Values estimated by a neural network for materials that may not exist (not calculations)

We ran ML-r²SCAN+rVV10 on Sr2NiIr (10-17) in R3m and found that its WF is 2.74 eV. When Ru6BeGa4Pt (40-1) in C2/m is calculated with ML-r2SCAN meta-GGA, the WF is 4.82 eV. When the (10-1) surface of Ba3AuCd3 in C2/m is calculated with ML-r2SCAN meta-GGA, the WF is 2.46 eV. We ran ML-r2SCAN meta-GGA on Cr5Ge3 (10-12) in P63/mcm and found that its WF is 4.43 eV. When the (01-11) surface of SnTe2 in P-3m1 is calculated with ML-r²SCAN+rVV10, the WF is 5.14 eV. We ran ML-r2SCAN meta-GGA on Ba2Ni2GePdRh3 (2-1-12) in P-31m and found that its WF is 3.06 eV. When Ir5Au2Sn (312) in P4/mmm is calculated with ML-r2SCAN meta-GGA, the WF is 5.02 eV. We ran ML-r2SCAN meta-GGA on Cu4CrSe4 (103) in I-42m and found that its WF is 5.25 eV. We ran ML-r2SCAN meta-GGA on TaPt3 (112) in I4/mmm and found that its WF is 5.14 eV. We ran ML-DFT (PBEsol) on NbV2C2 (103) in Immm and found that its WF is 4.15 eV. When the (221) surface of Ti2CuSi2 in P4/mbm is calculated with ML-r2SCAN meta-GGA, the WF is 4.35 eV. When Ba2Zn4Si2Ni (511) in Cmcm is calculated with ML-r2SCAN meta-GGA, the WF is 3.13 eV.